* Hf₁₂InO₃₂Sr₄Ta (space group R-3, rhombohedral): ML-HSE06 density 8.69 g cm⁻³
* Ag₄O₈SeTe (space group Fmm2, orthorhombic): ML-r2SCAN maximum longitudinal piezoelectric strain coefficient 14.6 pC/N